Estimates for ideal, clean interfaces

compound	functional	remark	work of separation [J/m²]
VRh$_{3}$(111) [Pm$\bar{3}$m]/LiO(0001) [P6$_{3}$/mmc] stack	surrogate r²SCAN+rVV10	this method failed a lab check: work of separation	1.1
ZrAl$_{3}$(001) [I4/mmm]/YCo$_{5}$(11$\bar{2}$1) [P6/mmm] stack	surrogate r²SCAN+rVV10	-	4.08
Cmcm ZrSi(001) on C2/c GdNbO4(110)	surrogate r²SCAN+rVV10	this method failed a lab check: work of separation	1.41
AuZn(100) [Pm$\bar{3}$m]/GaN(100) [F$\bar{4}$3m] stack	surrogate r²SCAN+rVV10	this method failed a lab check: work of separation	3.28
Ce(001) on HfSiO4(100) (zircon structure)	surrogate r²SCAN+rVV10	this method failed a lab check: a work of adhesion's change between two substrates	1.48
Tm(0001) [P6$_{3}$/mmc]/TiGe$_{2}$(010) [Fddd] stack	surrogate r²SCAN+rVV10	-	2.91
R3m Sb2TeSe2(0001) on P-3m1 SrMg2N2(10-11)	surrogate r²SCAN+rVV10	-	0.46
ZnS(110) [F$\bar{4}$3m]/PrAlO$_{3}$(11$\bar{2}$0) [R$\bar{3}$c] stack	surrogate r²SCAN+rVV10	-	1.21